Machine-learning estimates, not calculations

compound  symmetry  system  method  result
silicon-I  -  Pd_{Si}–S_{Si} pair  ML-estimated HSE06  binding energy for neutral defects (energy cost of separating the pair) 1.77 eV
wurtzite beryllium oxide  P63mc, #186  Hf_{Be}–Si_{Be} pair  estimated HSE06  binding energy for Fermi level at the conduction band minimum (energy cost of separating the pair) 0.92 eV